# Surrogate-model predictions for known or invented materials (not first-principles results)

Calculations on a-NbPH (atomic ratio Nb:P:H = 53:34:13, density 1.640 g/cm³) with ML-r2SCAN+rVV10 (remark: a learned potential made the glass) yield an E of 125 GPa.
Calculations on a-La33.7Al4Si2O60.4 with ML-r2SCAN+rVV10 (remark: a learned potential made the glass) yield an E of 80 GPa.
Calculations on a-TaZrN (atomic ratio Ta:Zr:N = 68:23:9) with ML-r²SCAN (remark: a learned potential made the glass; the modulus is about 15% above a fully relaxed glass's) yield an E of 129 GPa.
With ML-r2SCAN+rVV10, we obtain for a-Ba23.5La19.96Ta0.89O55.65 (remark: a learned potential made the glass) an E of 48.3 GPa.